Values estimated by a neural network for known or invented materials

Zr₀.₄₈Ti₀.₃₄Pb₀.₁₈O₁.₈₂ glass by ML-DFT-r2SCAN (remark: a learned potential made the glass) -> static dielectric constant 25
lanthanum silicon magnesium oxynitride glass (La₀.₈₁Si₀.₁₂Mg₀.₀₇O₁.₀₇₂N₀.₃₀₂) by ML-DFT-r2SCAN (remark: a learned potential made the glass) -> static dielectric constant 26
Nb₀.₇₂Na₀.₁₇Ti₀.₁₁O₂.₁ glass by ML-DFT-r2SCAN (remark: a learned potential made the glass) -> static dielectric constant 22
amorphous Sb68Si15Ti4Te13 by ML-DFT-r2SCAN (remark: a learned potential made the glass) -> static dielectric constant 34
amorphous Si71B24Fe5 oxynitride with 17% N by ML-DFT-r2SCAN (remark: a learned potential made the glass) -> static dielectric constant 4.5
phosphorus hafnium strontium oxynitride glass (P₀.₆₄Hf₀.₂₇Sr₀.₀₉O₁.₃₅₇N₀.₅₈₂) by ML-DFT-r2SCAN (remark: a learned potential made the glass) -> static dielectric constant 9
non-crystalline Al₀.₆₂C₀.₃₈ (mass density 1.971 g cm⁻³) by ML-DFT-r2SCAN (remark: a learned potential made the glass) -> static dielectric constant 13
Se₀.₆₆Al₀.₂₄S₀.₁ glass by ML-DFT-r2SCAN (remark: a learned potential made the glass) -> static dielectric constant 9
amorphous As24Ge41Te13Se22 by ML-DFT-r2SCAN (remark: a learned potential made the glass) -> static dielectric constant 21
W₀.₂₉Si₀.₂₈In₀.₂₄Zn₀.₁₉O₁.₉₈ glass by ML-DFT-r2SCAN (remark: a learned potential made the glass) -> static dielectric constant 10
amorphous Ga18Sb6Se76 by ML-DFT-r2SCAN (remark: a learned potential made the glass) -> static dielectric constant 13
silicon-boron-carbon-nitrogen glass (47 at.% Si, 17 at.% B, 10 at.% C and 26 at.% N, mass density 2.808 g cm⁻³) by ML-DFT-r2SCAN (remark: a learned potential made the glass) -> static dielectric constant 15